Machine-learning estimates, not calculations

Within ML-estimated hybrid DFT (HSE06), a Fe–F defect pair (Fe_i–F_O) in θ-Al2O3 is found to have an E_bind (F_O[+] + Fe_i[3+] ⇌ (F_O-Fe_i)[4+], > 0 is attractive) of -1.51 eV.

Within ML-predicted hybrid DFT (HSE06), an O–Pd defect pair (O_i–Pd_Si) in zinc-blende SiGe (ordered alloy) is found to have an E_bind (p-type limit, E_F = E_v, > 0 is attractive) of 0.22 eV.

A Ni–Cu defect pair (Ni_Hf–Cu_Hf) in HfSiO4 [I4_1/amd] was studied in surrogate hybrid DFT (HSE06), where its E_bind (p-type limit, E_F = E_v, > 0 is attractive) equals 0.07 eV.

Cd on Si's site next to Sr on Si's site in alpha-quartz SiO2 [P3221] was studied in ML-hybrid DFT (HSE06), where its E_bind (Cd_Si[0] + Sr_Si[0] ⇌ (Cd_Si-Sr_Si)[0], > 0 is attractive) equals 2.95 eV.

Within surrogate hybrid DFT (HSE06), a S–Ag defect pair (S_O–Ag_La) in rhombohedral perovskite LaAlO3 is found to have an E_bind (Ag_La[2-] + S_O[0] ⇌ (Ag_La-S_O)[2-], > 0 is attractive) of 0.91 eV.

Se on As's site next to interstitial vanadium (V, which isn't a vacancy) in zinc-blende GaAs [F-43m] was studied in ML-hybrid DFT (HSE06) (remark: shallow levels aren't counted), where its donor ionization energy (0/+) equals 0.2 eV.

Within ML-predicted hybrid DFT (HSE06), a Na–C defect pair (Na_i–C_i) in m-HfO2 is found to have an E_bind (C_i[2-] + Na_i[+] ⇌ (C_i-Na_i)[-], > 0 is attractive) of 1 eV.

Within ML-estimated hybrid DFT (HSE06), Si migration by the interstitial mechanism in SnO [P4/nmm] (tetragonal, charge +4) is found to have a migration barrier of 1.41 eV.

Within estimated hybrid DFT (HSE06), Ca on Ga's site next to Se on N's site in wurtzite GaN [P63mc] is found to have an E_bind (E_F = E_v + E_g/2, > 0 is attractive) of 0.4 eV.

As on O's site next to Zn on Ga's site in β-Ga2O3 [C2/m] was studied in ML-estimated hybrid DFT (HSE06), where its E_bind (As_O[5+] + Zn_Ga[+] ⇌ (As_O-Zn_Ga)[6+], > 0 is attractive) equals 3.12 eV.

Cl on As's site next to a vacancy of Al in zinc-blende AlAs [F-43m] was studied in ML-estimated hybrid DFT (HSE06), where its E_bind (Cl_As[2+] + V_Al[2-] ⇌ (Cl_As-V_Al)[0], > 0 is attractive) equals 2.62 eV.

A vacancy of O next to interstitial Zr in HfZrO4 [Pc] (an ordered alloy) was studied in ML-hybrid DFT (HSE06), where its E_bind (V_O[2-] + Zr_i[2-] ⇌ (V_O-Zr_i)[4-], > 0 is attractive) equals 1.42 eV.